# ML estimates for real and hypothetical materials (not simulated directly)

compound & symmetry & method & total DOS at the Fermi energy calculated with SOC [per eV per atom] \\
\hline
Sc3Au5B2 & Pma2 & ML-r2SCAN & 0.411 \\